Throughout this document, values are a machine-learned model's estimates of what the named functional would produce, not calculations or measurements. Some random noise has been added.

The ML-r²SCAN result for the segregation energy (final minus initial energy as the dopant leaves the semiconductor interior for the best interface site) of the beryllium-on-Si substitution placed at the RhGe-on-SiGe(110) interface (remark: an idealized interface) is about -0.7 eV.
For a single cobalt interstitial at the boundary between Si(110) and a film of YIn3 (remark: an idealized interface), the interfacial segregation energy at the ML-r²SCAN level of theory is about -1.9 eV.
The ML-r²SCAN interfacial dopant segregation energy for the Se_Si substitutional defect at the junction of HfRh3 and Si(110) (remark: an idealized interface) is about -3.36 eV.
Turning to substitutional tin on the Si site at the interface between V and SiGe(100) (remark: an idealized interface), the ML-r²SCAN minimum segregation energy (interface minus semiconductor interior, at the most favourable site) amounts to -0.22 eV.
With exchange and correlation described by ML-r²SCAN, the bulk-to-interface segregation energy for the Yb3Ge5/Si(111) heterointerface hosting the Nb_i defect (remark: an idealized interface) is about -0.6 eV.
In the case of the phosphorus-on-Si substitution at the interface between HfRh and Si(111) (remark: an idealized interface), the segregation energy from ML-r²SCAN is about -0.8 eV.
According to ML-r²SCAN, the bulk-to-interface transfer energy (dopant energy at the best interface site minus that in the semiconductor) for the chlorine interstitial at the interface that Si(111) forms with Ta5Si3 (remark: an idealized interface) equals -1.1 eV.
ML-r²SCAN best-site segregation energy for boron on the Si sublattice at the boundary between SiGe(100) and a film of amorphous Ti0.8B0.2O1.63N0.18 (remark: an idealized interface; a learned potential made the glass): -0.2 eV.
If you need the segregation energy (negative when the best interface site is more stable than a site inside the semiconductor) for an interface between Nb and Ge(100) containing a single cobalt interstitial (remark: an idealized interface), ML-r²SCAN gives -2.21 eV.
The segregation energy per dopant atom for an interface between W and Ge(100) containing interstitial sulfur (remark: an idealized interface), according to ML-r²SCAN, is about -2.03 eV.
For an extra tantalum atom between lattice sites at the plane of contact between amorphous Y0.8Al0.2O1.5 and Si(100) (remark: an idealized interface; a learned potential made the glass), ML-r²SCAN gives the bulk-to-interface segregation energy as about -1.0 eV.
Within ML-r²SCAN, the segregation energy per dopant atom for the iron interstitial at the plane of contact between Re and Ge(100) (remark: an idealized interface) comes to about -2.70 eV.
Note on the beryllium-on-Si substitution at the interface that Si(110) forms with TaV2 (relaxed from COD 1527465) (remark: an idealized interface): dopant segregation energy (best interface site relative to the semiconductor interior, negative if the interface is preferred) with ML-r²SCAN is -2.1 eV.
For a single platinum interstitial located at the Si(100)/amorphous Mg0.8Al0.2O1.1 boundary (remark: an idealized interface; a learned potential made the glass), the ML-r²SCAN interfacial segregation energy (energy at the preferred interface site, taking the semiconductor interior as zero) is -0.4 eV.
According to ML-r²SCAN, the bulk-to-interface segregation energy for an extra ruthenium atom between lattice sites in the interfacial region of Er/Si(110) (remark: an idealized interface) equals about -2.58 eV.
For the tantalum interstitial at the buried interface of ErSi (CrB type)-covered Ge(110) (remark: an idealized interface), the segregation energy (final minus initial energy as the dopant leaves the semiconductor interior for the best interface site) at the ML-r²SCAN level of theory is about -3.0 eV.
We report the ML-r²SCAN segregation energy (dopant energy at the best interface site minus that inside the semiconductor) for the titanium interstitial at the plane of contact between Ti3Sb (relaxed from COD 1531827) and Si(100) (remark: an idealized interface) as -2.0 eV.
The dopant segregation energy (positive if the dopant prefers the semiconductor interior to every interface site) obtained with ML-r²SCAN for a single palladium interstitial at the interface of Ge(111) with an overlayer of PtGa2 (fluorite type) (remark: an idealized interface) is about -1.78 eV.
